{"compound": "TlPb₃SiSe₄Br₃", "space_group": "#173", "method": "ML-r2SCAN", "high-frequency dielectric constant ε∞ (r2SCAN)": 6.55}
{"compound": "BaV2(P2O7)2", "space_group": "C2/c", "system": "(110) surface", "method": "ML-r²SCAN+U+rVV10", "ionization energy [eV]": 5.48}
{"compound": "strontium indium sulfide Sr₂In₂S₅", "space_group": "#12", "method": "ML-r²SCAN+rVV10", "ΔHf [eV/atom]": -1.50}
{"compound": "thorium protactinium oxide ThPaO₄", "space_group": "#166", "method": "ML-r2SCAN", "ΔHf [eV/atom]": -3.92}
{"compound": "SrGeO₃/NaSbO₃ heterojunction grown on Ba₀.₅Ca₀.₅GeO₃(001)", "method": "an ML model of a dielectric-dependent hybrid + SOC", "remark": "this method failed a lab check", "valence-band offset (SrGeO₃ minus NaSbO₃) [eV]": 1.01}
{"compound": "InGaAs (In content 87.5%)/AlAs heterojunction grown on InP(001)", "method": "ML-HSE06 + SOC", "remark": "this method failed a lab check", "valence-band offset (In₀.₈₇₅Ga₀.₁₂₅As minus AlAs) [eV]": 0.50}
{"compound": "Pt2Ga3 on Si(111), with segregated Mo", "method": "ML-r²SCAN with HSE06 band edges", "remark": "this method failed a lab check", "Schottky barrier Φn [eV]": 0.64}
{"compound": "C8H16Br2S2Ge", "space_group": "C2/c", "method": "ML-HSE06", "estimated E_gap [eV]": 3.91}
{"compound": "Ba₂Ge₄ZnSi₃", "space_group": "#115", "method": "ML-r2SCAN", "ΔHf [eV/atom]": -0.29}
{"compound": "Ga₂AsSb(001)/TaSn₂ interface", "method": "ML-r2SCAN", "specific interface energy γi [J/m2]": 0.77}
{"compound": "mercury cadmium lead arsenide HgCd₂PbAs₄", "space_group": "#4", "method": "ML-HSE06", "ΔHf [eV/atom]": -0.05}
{"compound": "strontium selenogallate", "space_group": "#66", "system": "(010) slab, from the bulk band edges", "method": "ML-r²SCAN+rVV10", "ionization energy [eV]": 4.43}
{"compound": "potassium nickel cobalt selenide KNiCoSe₂", "space_group": "#119", "method": "ML-PBEsol", "estimated E_gap [eV]": 0.00}
{"compound": "InGaAs (In content 50%)/ZnCdSe (Zn content 50%) heterojunction grown on InP(001)", "method": "ML-HSE06 + SOC", "remark": "this method failed a lab check", "valence-band offset (In₀.₅Ga₀.₅As minus Zn₀.₅Cd₀.₅Se) [eV]": 0.84}
{"compound": "Pd-Ag-Fe compound Pd₄AgFe₅", "space_group": "#123", "method": "ML-r2SCAN", "estimated E_gap [eV]": 0.00}
{"compound": "calcium zinc carbide CaZnC₄", "space_group": "#191", "system": "(101̄1) slab", "method": "ML-r2SCAN", "surface formation energy [J/m2]": 0.95}
{"compound": "zirconium rhenium silicide ZrReSi", "space_group": "#91", "method": "ML-r2SCAN", "electron-phonon resistivity at 300 K [μΩ·cm]": 103}
{"compound": "TlTaS4", "space_group": "C2/c", "method": "ML-r²SCAN and r²SCAN+rVV10", "static relative permittivity": 20.8}
{"compound": "amorphous In52Y32Sc16 oxide", "method": "ML-r²SCAN+rVV10", "remark": "a learned potential made the glass", "Young's modulus E [GPa]": 112}
{"compound": "In0.875Ga0.125As0.8125P0.1875/Hg0.25Mg0.75Se on Hg0.25Mg0.75Se(001)", "method": "ML-HSE06 + SOC", "remark": "this method failed a lab check", "valence-band offset (In₀.₈₇₅Ga₀.₁₂₅As₀.₈₁₂₅P₀.₁₈₇₅ minus Hg₀.₂₅Mg₀.₇₅Se) [eV]": 1.10}
{"compound": "C₁₀H₈N₁₄Zn", "space_group": "#2", "system": "(101) slab", "method": "ML-r²SCAN+rVV10", "ionization energy [eV]": 6.55}
{"compound": "amorphous Lu40Mg34Hf26 oxide", "method": "ML-r²SCAN+rVV10", "remark": "a learned potential made the glass", "Young's modulus E [GPa]": 129}
{"compound": "lanthanum sesquitelluride", "space_group": "#70", "system": "Co atom occupying a La lattice site (Co(La))", "method": "ML-HSE06", "remark": "further charges may be stable", "acceptor ionization energy (0/-) [eV]": 0.17}
{"compound": "zirconium", "space_group": "#191", "system": "dilute Co solute", "method": "ML-r2SCAN", "E_sol relative to the pure solute element [eV]": 0.89}
{"compound": "Sc-Zn-Ni compound ScZn₂Ni", "space_group": "#139", "method": "ML-r2SCAN", "intraband plasma energy at the r2SCAN level [eV]": 4.85}
{"compound": "molybdenum ditelluride", "space_group": "#187", "system": "N atom occupying a Te lattice site (N(Te)), at the allowed chemical potentials that minimize its formation energy", "method": "ML-r²SCAN+rVV10 with HSE06 band edges", "remark": "further charges may be stable", "formation energy for EF in the middle of the band gap [eV]": 1.48}
{"compound": "MgZnH2ICl", "space_group": "P4/nmm", "method": "ML-r²SCAN+rVV10", "shear modulus [GPa]": 11.6}
{"compound": "Pt(001) bonded to LiNbO₃(112̄0)", "method": "ML-r²SCAN+rVV10 with HSE06 band edges", "Schottky barrier Φn [eV]": 1.50}
{"compound": "bismuth thallium sulfide BiTlS₃", "space_group": "#11", "system": "S-on-Bi antisite (S(Bi))", "method": "ML-r²SCAN+rVV10 with HSE06 band edges", "remark": "further charges may be stable", "acceptor ionization energy (0/-) [eV]": 0.74}
{"compound": "magnesium zirconium nitride MgZr₃N₄", "space_group": "#221", "system": "(100) slab", "method": "an ML model of the study of adsorption in HSE06 (starting from r²SCAN's structures)", "energy of hydrogen adsorption with the Heyd–Scuseria–Ernzerhof (HSE06) functional [eV]": -0.12}
{"compound": "a-Ga-Ge-Te-Se (31 at.% Ge, 22 at.% Te and 11 at.% Se, balance Ga)", "method": "ML-r²SCAN+rVV10", "remark": "a learned potential made the glass", "formation energy [eV/atom]": -0.14}
{"compound": "BaSnO3/KNbO3 on La0.5Y0.5ScO3(001)", "method": "an ML model of a dielectric-dependent hybrid + SOC", "remark": "this method failed a lab check", "valence-band offset (BaSnO₃ minus KNbO₃) [eV]": -0.60}